Estimated by a model fitted to DFT

{"formula": "beta-Ga2O3", "case": "Re on the Ga site paired with Zr in place of one Ga atom", "xc": "ML-HSE06", "remark": "shallow levels aren't counted", "thermodynamic +4/+3 level above the valence band [eV]": 1.13}
{"formula": "4H-SiC", "case": "complex of Au on the Si site and interstitial C", "xc": "ML-estimated HSE06", "remark": "shallow levels aren't counted", "+1/0 ionization level above the VBM [eV]": 1.03}
{"formula": "monoclinic HfO2", "sg": "P2_1/c, no. 14", "case": "interstitial vanadium diffusion, monoclinic, +1 charge state", "xc": "ML-estimated DFT (r2SCAN)", "migration barrier [eV]": 2.72}
{"formula": "alpha-Al2O3", "case": "tungsten replacing an aluminum atom paired with a sodium atom at an interstitial site", "xc": "ML-estimated HSE06", "binding energy (positive if they attract) (W_Al(-1) + Na_i(+1) → W_Al–Na_i(0)) [eV]": 0.99}